crystal & symmetry & case & method & remark & result \\
\hline
amorphous Al92Zr8 oxide & - & - & ML-r2SCAN with HSE06's shift & a learned potential made the glass; this method failed a lab check & estimated Tauc gap 5.7 eV \\
NdMg2(100) on ZrNi3(10-11), fit 2 & - & - & ML-r2SCAN+rVV10 & this method failed a lab check & work of separation 3.2 J/m² \\
TiIr5Mo4 & P4/mmm & - & ML-r2SCAN meta-GGA & - & shear modulus 169 GPa \\
Mn2Ru3Zn & Cmmm & zinc–manganese anti-site defect pair, charge: 0 & ML-r2SCAN meta-GGA & - & energy cost of swapping two nearby atoms 0.0 eV \\
Nb2Se3SO13 & Imm2 & - & ML-r2SCAN meta-GGA & - & estimated band-gap energy 2.8 eV \\
Ti2AlMo & P6_3/mmc & (11-20) slab & ML-r2SCAN meta-GGA & - & surface energy 2.2 J/m² \\
Cu3ZnTe4 & P-43m & - & ML-optB86b-vdW & - & estimated band-gap energy 0.0 eV \\
PbSnO3/PbSn0.75Hf0.25O3 heterostructure on a (001) SrTiO3 substrate & - & - & an ML model of a dielectric-dependent hybrid+SOC & this method failed a lab check & valence band discontinuity ΔEv (positive if higher in the first layer) 0.0 eV \\
Hf2TaC2Sb2 & R-3m & (0001) slab & ML-r2SCAN meta-GGA & - & electron work function 4.6 eV \\
Sc3Rh8Au & R-3m & - & ML-r2SCAN meta-GGA & - & shear modulus 75 GPa \\
Ag2AuSn2Si3P6 & I-42m & - & ML-r2SCAN meta-GGA & - & bulk modulus B0 79 GPa \\
amorphous SiO2-Sc2O3-Y2O3 (molar ratio 85.7:8:6.3) & - & - & ML-r2SCAN meta-GGA & a learned potential made the glass & form. energy -3.1 eV per atom \\
WYN2 & P6_3/mmc & (10-12) slab & ML-r2SCAN meta-GGA & - & electron work function 3.2 eV \\
Mg7HgCd8S4Se12 & P1 & (131) slab & ML-r2SCAN meta-GGA & - & surface energy 0.4 J/m² \\
CdSe & P6_3/mmc & (10-11) slab & ML-DFT (PBEsol) & - & surface energy 0.4 J/m² \\
W2AlC & P6_3/mmc & (10-10) slab & ML-r2SCAN meta-GGA & - & surface energy 2.0 J/m² \\
Mg3NiTi4O12 & R-3 & (0001) slab & ML-r2SCAN meta-GGA & - & surface energy 1.1 J/m² \\
Ru(0001) on LaOBr(001) (matlockite structure) & - & - & ML-r2SCAN+rVV10 & this method failed a lab check & work of separation 0.6 J/m² \\
Pb0.5Ba0.5TiO3/YLu0.25In0.75O3 heterostructure on a (001) KNbO3 substrate & - & - & an ML model of a dielectric-dependent hybrid+SOC & this method failed a lab check & conduction band discontinuity ΔEc (positive if higher in the second layer) 2.0 eV \\
MoIr3/AlGaSb2(110) interface & - & - & ML-r2SCAN meta-GGA & - & energy per unit interface area 0.8 J/m² \\
Al0.375Ga0.625As0.9375P0.0625/Si0.15625Ge0.84375 on Si0.5Ge0.5(001) & - & - & ML-HSE06+SOC & this method failed a lab check & valence band discontinuity ΔEv (positive if higher in the first layer) -0.7 eV \\
CaGa2Se4 & Fddd & F_Se defect, at the allowed chemical potentials that minimize its formation energy & ML-r2SCAN with HSE06 band edges & further charges may be stable & formation energy for EF in the middle of the band gap 1.7 eV \\
CaTi0.75Hf0.25O3/NaNb0.25Ta0.75O3 heterostructure on a (001) NdGaO3 substrate & - & - & an ML model of a dielectric-dependent hybrid+SOC & this method failed a lab check & valence band discontinuity ΔEv (positive if higher in the first layer) 0.2 eV \\
amorphous MgO-Al2O3-SiO2 (molar ratio 55.2:22.7:22.1) & - & - & an ML model of a learned potential & - & ρ_mass 2.8 g/cm^3 \\